Machine-learning estimates, not calculations

ML-HSE06 gives Lu substituting for Ga and Si substituting for O on neighbouring sites in beta-Ga2O3 [C2/m] (remark: shallow levels aren't counted) a +4/+2 level below the conduction band minimum of 2.05 eV.
ML-predicted HSE06 predicts that the La_Hf-P_O complex in monoclinic HfO2 [P21/c] has a binding energy (positive if they attract) (La_Hf(-1) + P_O(+7) → La_Hf–P_O(+6)) of 1.85 eV.
ML-estimated HSE06 gives a complex of Mo in place of one La atom and an extra, interstitial F atom in hexagonal La2O3 a binding energy, neutral complex from neutral partners of 3.28 eV.
ML-predicted HSE06 predicts that the nearest-neighbour pair of I on the O sublattice and Fe on the Zr sublattice in monoclinic ZrO2 [P21/c] has a neutral-state association energy of 4.74 eV.